Within ML-r²SCAN, the (02-21) surface of Hf2AuAl3 (space group R-3m, no. 166) is found to have a workfunction of 4.1 eV. Ba2Zn2GeSn (space group P-6m2) was studied in ML-r²SCAN, where its predicted band gap Eg equals 0.0 eV. Within ML-r²SCAN on a learned potential's paths, Rh migration by the vacancy mechanism in MnIrRh6 (space group Pm-3m) (path: the easiest) is found to have a diffusion energy barrier of 1.8 eV. Nickel vacancy diffusion in Ni2FeSb (space group I4/mmm, no. 139) (path: the easiest) was studied in ML-r²SCAN on a learned potential's paths, where its diffusion energy barrier equals 1.1 eV. Within ML-r²SCAN+rVV10, orthorhombic Sc2Se3(001) on a B3 AlSb(111)B substrate, fit 2 (remark: this method failed a lab check) is found to have a work of separation W_sep of 0.9 J/m^2. Within ML-r²SCAN+rVV10, amorphous Pb49Fe44La7 oxynitride with 35% N (remark: a learned potential made the glass) is found to have a ΔEf of -1.3 eV atom⁻¹. Within ML-r²SCAN, amorphous Ti58Ni42 oxynitride with 50% N (remark: a learned potential made the glass) is found to have an εs of 29. A dilute Bi solute in Au (space group R-3m) was studied in ML-r²SCAN+rVV10, where its enthalpy of solution from the pure element equals 0.7 eV.